These calculated values have been blurred a little, so none is exact

{"compound": "θ-Al2O3", "space_group": "C2/m", "system": "F on O's site next to Ga on Al's site", "method": "approximate HSE06 hybrid DFT", "association energy (positive means attraction) for F(O)^{1-} + Ga(Al)^{0} ⇌ (F(O)–Ga(Al))^{1-} [eV]": 1.9}
{"compound": "HfO2", "space_group": "Pca21", "system": "La on Hf's site next to Ta on Hf's site", "method": "approximate HSE06 hybrid DFT", "association energy (positive means attraction) for neutral pair from neutral constituents [eV]": 4.05}